Surrogate-model predictions

| formula | theory | interfacial work of separation [J/m^2] |
|---|---|---|
| Pm-3n Nb3Pt(111)/P6_3/mmc Sr(10-10) interface | surrogate r2SCAN+rVV10 | 2.31 |
| Fm-3m SrO(100) on Pnma Ca2Ge(001) | surrogate r2SCAN+rVV10 | 0.75 |